A fitted model's guesses for materials that may not exist.

Task: estimate the ML-r2SCAN result for BaTmCuS3 (Immm).
Answer: ion-clamped dielectric constant 6.2

Q: What does ML-r2SCAN give for ScBiSe$_{3}$ (#11)?
A: The m$_{h}$ is 0.7 m0.

Q: What does ML-r2SCAN give for HfO$_{2}$ with a crystalline MoTaN$_{2}$ overlayer, interfacial oxygen 7 nm⁻² (remark: a learned potential made the glass)?
A: The work of separation with slabs frozen at the interface geometry is 4.2 J/m².

Task: estimate the ML-r2SCAN result for PaLaO$_{4}$ (112) (#141).
Answer: valence band maximum below the vacuum level 6.2 eV